Surrogate-model predictions

Compound	Theory	Remark	Work of separation [J/m2]
rhombohedral NiS(022̄1)/bcc Nb(110) interface	surrogate r2SCAN+rVV10	-	3.9
monoclinic MoO₂(101̄)/trigonal AlPO₄(101̄0) interface	surrogate r2SCAN+rVV10	this method failed a lab check: work of separation	1.3
monoclinic Pt₅Se₄(001)/cubic SrPd₂(111) interface	surrogate r2SCAN+rVV10	-	1.8
Ce(001) bonded to SiO₂(101) (α-cristobalite structure)	surrogate r2SCAN+rVV10	this method failed a lab check: a work of adhesion's change between two substrates	0.4
monoclinic AlGa₃N₄(010) [wurtzite (11-20)]/pyroxene-type BiGaO₃(010) interface	surrogate r2SCAN+rVV10	-	1.1
Fm-3m YSe(100) on Fm-3m Au(111)	surrogate r2SCAN+rVV10	-	2
Au(001) on Ga2O3(11−20) (corundum structure)	surrogate r2SCAN+rVV10	this method failed a lab check: a work of adhesion's change between two substrates	0.9
antiperovskite Ti₃AlN(110)/orthorhombic V₃B₄(001) interface	surrogate r2SCAN+rVV10	-	5.5
γ′-Cu₃Al(100)/cubic CuBr(110) interface	surrogate r2SCAN+rVV10	this method failed a lab check: work of separation	0.9
tetragonal YB₄(110)/tetragonal LaCuOSe(101) interface	surrogate r2SCAN+rVV10	this method failed a lab check: work of separation	2.2
hcp Er(0001)/C15 LuIr₂(110) interface	surrogate r2SCAN+rVV10	-	4.4
Ni(001) bonded to NiGe(111) (MnP type)	surrogate r2SCAN+rVV10	this method has passed no lab check, and failed one on pairs that react	3.7
orthorhombic FeAl₃Si₂(001)/orthorhombic BaAg₂(011) interface	surrogate r2SCAN+rVV10	-	1.8
tetragonal MoO₂(101)/orthorhombic CaNb₂O₄(010) interface	surrogate r2SCAN+rVV10	this method failed a lab check: work of separation	1.9
Cmcm CaAg(010) on Pm-3m TbZn(110)	surrogate r2SCAN+rVV10	-	1.5
Fm-3m NiSi2(110) on Pnma BaH2(011)	surrogate r2SCAN+rVV10	this method failed a lab check: work of separation	1